Learned estimates of DFT results for real and hypothetical materials (not calculations)

## Hf2Si3N4 in #194
ML-r²SCAN results
interband ε_2 at 3 eV: 6.19

## TaFe2B4 in #71
ML-r²SCAN results
interband ε_2 at 3 eV: 14.7

## Mg2InCu7Pb14 in #63
ML-r²SCAN results
interband ε_2 at 3 eV: 11.5

## Y2GaSe4 in Imma
ML-r²SCAN+rVV10 results
interband ε_2 at 3 eV: 5.50